Machine-learning estimates, not calculations

With ML-estimated HSE06, we obtain for the first-neighbour pair formed by one Cl atom in place of a host N atom and an empty N lattice site in bulk hexagonal BN (remark: shallow levels aren't counted) a ε(0/-1) above the valence band maximum of 4.79 eV.

Calculations on a single Fe interstitial with C substituting for O as its nearest neighbour in monoclinic HfO2 (P21/c) with ML-predicted HSE06 (remark: shallow levels aren't counted) yield a location of ε(+8/+6) above the valence band edge of 1.41 eV.

Calculations on C on Si's site next to Pd on Si's site in silicon with ML-estimated HSE06 yield an equilibrium binding energy at mid-gap of 0.62 eV.

With surrogate HSE06, we obtain for a single In atom replacing Si next to one N atom in an interstitial position in 3C-SiC (F-43m) a reaction energy gain for In_Si(-1) + N_i(0) → In_Si–N_i(-1) of 0.07 eV.

With estimated HSE06, we obtain for a complex of interstitial vanadium and an O monovacancy in m-zirconium dioxide a complex binding energy for (V(O)–vanadium(i))^2- formed from V(O)^- + vanadium(i)^- (energy released on pairing) of 1.3 eV.

With ML-HSE06, we obtain for substitutional Zn on the Al sublattice beside Sr substituting for Al in θ-Al2O3 a binding energy (positive if they attract) (Fermi level at the conduction band's bottom) of -0.43 eV.

With ML-estimated HSE06, we obtain for silicon in place of one titanium atom paired with yttrium in place of one titanium atom in anatase TiO2 (remark: shallow levels aren't counted) a position of the +1/0 level above the VBM of 1.02 eV.

With ML-HSE06, we obtain for the Hf_Ga-Ta_Ga pair in β-Ga2O3 (remark: shallow levels aren't counted) a thermodynamic charge transition level (+2/+1) from the valence band of 3.41 eV.

With estimated HSE06, we obtain for Li at a Sc site next to a Mn_Sc substitution in bixbyite Sc2O3 (remark: shallow levels aren't counted) a transition level above valence band (-1/-2) of 2.37 eV.

Calculations on Cd on the Al sublattice next to B on the Al sublattice in wurtzite AlN (P63mc) with estimated HSE06 (remark: shallow levels aren't counted) yield a +1/0 thermodynamic level (from VBM) of 0.36 eV.

With ML-predicted HSE06, we obtain for Si replacing a Ge atom paired with Zn in place of one Ge atom in quartz-type GeO2 a complex binding energy for total charge -2 of 0.16 eV.

With ML-predicted HSE06, we obtain for Cr_int, q = +4 in HfZrO4 (Pc) (ordered ferroelectric) a migration barrier of 2.43 eV.

With estimated HSE06, we obtain for the F interstitial paired with interstitial Mn at nearest-neighbour distance in diamond-cubic Ge (remark: shallow levels aren't counted) a transition level above valence band (+1/0) of 0.45 eV.

Calculations on Ga on the La sublattice paired with Sr substituting for La at nearest-neighbour distance in rhombohedral LaAlO3 with surrogate HSE06 (remark: shallow levels aren't counted) yield a -1/-3 ionization level above the VBM of 4.7 eV.

With ML-HSE06, we obtain for the first-neighbour pair formed by a single O interstitial and La on the In sublattice in c-In2O3 a stabilization energy of the pair in La_In(0) + O_i(+1) → La_In–O_i(+1) of 0.5 eV.

Calculations on an Ag atom occupying a C site next to a Na_i interstitial in C (Fd-3m) with ML-estimated HSE06 yield an energy released by the reaction Ag_C(-2) + Na_i(+1) → Ag_C–Na_i(-1) of 3.81 eV.

Calculations on a Sb_W substitution beside a Fe_W substitution in 2H-WS2 (P63/mmc) with surrogate HSE06 yield a E_B (neutral) of -0.03 eV.

With ML-estimated r2SCAN, we obtain for Ta migration by the interstitial mechanism in WSe2 (P63/mmc) (bulk 2H, charge +1) a migration barrier of 1.57 eV.

With ML-predicted HSE06, we obtain for the Sr_Y-Te_O pair in bixbyite Y2O3 (remark: shallow levels aren't counted) a transition level above valence band (+4/+3) of 0.22 eV.

Calculations on the first-neighbour pair formed by As at a site normally held by O and a single Ag atom replacing Si in ZrSiO4 (I41/amd) with ML-estimated HSE06 yield a binding energy (attraction positive) for Ag_Si(0) + As_O(+5) → Ag_Si–As_O(+5) of 4.94 eV.

Calculations on an interstitial Be atom directly beside one La atom in place of a host Ga atom in wurtzite GaN (P63mc) with ML-predicted HSE06 yield a binding energy (positive if they attract) (La_Ga(0) + Be_i(+2) → La_Ga–Be_i(+2)) of 0.41 eV.

Calculations on Sn on the In site beside Cu substituting for Ga in CuAu-I ordered InGaAs2 (P-4m2) (an ordered alloy) with ML-HSE06 (remark: shallow levels aren't counted) yield a 0/-1 level, VBM-referenced of 0.08 eV.

Calculations on Ag on Si's site next to interstitial Mn in β-Si3N4 with ML-predicted HSE06 (remark: shallow levels aren't counted) yield a ε(+1/0) referenced to the valence band edge of 1.17 eV.

With surrogate HSE06, we obtain for interstitial Ag carrying total charge +2 in bulk 2H-MoS2 a migration barrier of 0.6 eV.

Calculations on the Sb_Ca-Sn_Ca pair in fluorite CaF2 with estimated HSE06 (remark: shallow levels aren't counted) yield a +3/+1 thermodynamic level (from VBM) of 4.8 eV.

With estimated HSE06, we obtain for substitutional As on the O site paired with a vacant Si site at nearest-neighbour distance in sinoite (Si2N2O) (remark: shallow levels aren't counted) a -3/-5 level relative to the VBM of 5.91 eV.

With surrogate r2SCAN, we obtain for vacancy-mediated As diffusion in BeO (P63mc) (wurtzite, on O's site, paired with a vacancy of O, charge -1) a diffusion barrier of 4.96 eV.

With ML-predicted r2SCAN, we obtain for the Ni_N–V_N complex in TaN (WC-type) an energy barrier for diffusion (excluding formation) of 4.77 eV.

With surrogate r2SCAN, we obtain for Mn atom at an interstitial site, q = +2 in HfSiO4 (I41/amd) (zircon-type) a migration barrier of 0.34 eV.

Calculations on substitutional Al on the Zn sublattice paired with Ta at a Zn site in wurtzite ZnO (P63mc) with ML-estimated HSE06 (remark: shallow levels aren't counted) yield a position of the +4/+3 level above the VBM of 1.39 eV.

Calculations on the N interstitial in charge state -3 in cuprite Cu2O with ML-estimated r2SCAN yield a migration enthalpy of 1.01 eV.

With ML-predicted r2SCAN, we obtain for Ga_i in charge state 0 in SiO2 (α-quartz) an energy barrier for diffusion (excluding formation) of 0.69 eV.